Neural-network predictions:

[ML-r2SCAN+rVV10] monolayer GaTe on Ag(110): unrelaxed work of separation = 0.64 J/m²
[ML-r2SCAN+rVV10] monolayer SnO on Rh(111): unrelaxed work of separation = 2.33 J/m²
[ML-r2SCAN+rVV10] 1L-SnO contacted by Cu3Au(111): unrelaxed work of separation = 1.19 J/m²
[ML-r2SCAN+rVV10] 1L-ZrSe3 contacted by Zn(0001): unrelaxed work of separation = 0.73 J/m²
[ML-r2SCAN+rVV10] 1L-HfSe2 contacted by Cu(100): unrelaxed work of separation = 0.94 J/m²
[ML-r2SCAN+rVV10] 1L-ZrS2 contacted by NbC(100): unrelaxed work of separation = 1.06 J/m²
[ML-r2SCAN+rVV10] monolayer α-In2Se3 (octahedral In down) on HfN(100): unrelaxed work of separation = 2.49 J/m²
[ML-r2SCAN+rVV10] 1L-GeSe contacted by Au(111): unrelaxed work of separation = 0.89 J/m²